Estimated by a model fitted to DFT

When R-3c Zr3O(0001)/P6/mmm SrAg5(0001) is calculated with ML-r2SCAN+rVV10, the work of separation is 2.97 J m-2.
We ran ML-r2SCAN+rVV10 on Cmcm TaB(010)/Fm-3m SrCl2(110) (remark: this method failed a lab check: work of separation) and found that its work of separation is 0.94 J m-2.
We ran ML-r2SCAN+rVV10 on Fm-3m KF(100)/Fd-3m C(110) and found that its work of separation is 0.31 J m-2.
When Fm-3m ScSb(100) on F-43m BN(100) is calculated with ML-r2SCAN+rVV10 (remark: this method failed a lab check: work of separation), the work of separation is 1.2 J m-2.
We ran ML-r2SCAN+rVV10 on P63/mmc Sr(0001)/Ama2 Sr2GeSe4(100) (remark: this method failed a lab check: work of separation) and found that its work of separation is 1.62 J m-2.
We ran ML-r2SCAN+rVV10 on Fm-3m Rh2P(100) on P63/mmc Re(0001) and found that its work of separation is 5.39 J m-2.
When Re(0001) deposited on N-terminated TaN(0001) (tungsten carbide type) is calculated with ML-r2SCAN+rVV10 (remark: this method has passed no lab check, and failed one on pairs that react), the work of separation is 4.56 J m-2.
We ran ML-r2SCAN+rVV10 on Pm-3m Ni3Si(110) on I4/mmm Sr4P2O(101) (remark: this method failed a lab check: work of separation) and found that its work of separation is 2.18 J m-2.